Output of a DFT surrogate for real and hypothetical materials:

Crystal & Space group & System & Method & Remark & Result \\
\hline
triclinic Na$_9$Al$_3$GeAs$_7$ & P$\bar{1}$ & - & ML-r2SCAN & - & shear modulus 18.1 GPa \\
amorphous Co71Si29 oxide & - & - & ML-r2SCAN+rVV10 & a learned potential made the glass & formation energy -2.13 eV/atom \\
PSiTiO$_x$ glass (P:Si:Ti = 64:28:8) & - & - & ML-r2SCAN+rVV10 & a learned potential made the glass & density 2.57 g/cm³ \\
SrCaCuO3 & P212121 & (100) surface, from the bulk band edges & ML-HSE06 & - & ionization energy 4.45 eV \\
SiTiMgO$_x$ glass (Si:Ti:Mg = 68:17:15) & - & - & an ML model of a learned potential & - & density 2.47 g/cm³ \\
RuAl(110) in contact with Sr-terminated orthorhombic perovskite-structured SrHfO$_3$(010) & - & - & ML-r2SCAN+rVV10 & this method failed a lab check & work of separation 1.03 J/m² \\
RhRu on amorphous Al2O3 & - & - & ML-r2SCAN & a learned potential made the glass; this method failed a lab check & effective work function 4.61 eV \\
SiHfCaO$_x$ glass (Si:Hf:Ca = 58:21:21) & - & - & ML-r2SCAN+rVV10 & a learned potential made the glass & density 3.89 g/cm³ \\
V$_3$Si/4H-SiC(0001) Schottky contact & - & - & ML-r2SCAN with HSE06 band edges & this method failed a lab check & electron barrier 0.93 eV \\
monoclinic Ca$_4$Nb$_2$O$_9$ & P2$_1$/c & H at an interstitial site & ML-DD-RSH-CAM & further charges may be stable & transition level above valence band (+1/0) 5.20 eV \\
Si-Mg-La-O-N glass (cation ratio Si:Mg:La = 55:34:11, N/(N+O) = 0.31) & - & - & ML-r2SCAN & a learned potential made the glass & estimated gap with tail states 3.29 eV \\
tetragonal Sc$_2$HfAuN & P4/mmm & - & ML-r2SCAN & - & plasma frequency 2.96 eV \\
Y-Si-Al-O-N glass (cation ratio Y:Si:Al = 54:29:17, N/(N+O) = 0.15) & - & - & ML-r2SCAN & a learned potential made the glass & estimated gap with tail states 3.67 eV \\
trigonal Hf$_{16}$TiIn$_7$N$_9$ & P3m1 & - & ML-r2SCAN & without LO-TO splitting & highest zone-center phonon 571 cm⁻¹ \\
amorphous Sn79Zn13Ag8 oxide & - & - & ML-r2SCAN+rVV10 & a learned potential made the glass & Young's modulus 119 GPa \\
SrLaGaSnO6 & P21 & - & ML-r2SCAN & - & static dielectric constant 20.3 \\